Machine-learning estimates, not calculations

ML-estimated r2SCAN+rVV10 predicts that CuGaTe2(110) (I-42d) deposited on Cu2CdGeTe4(110) (I-42m) has a work of separation of 0.72 J/m².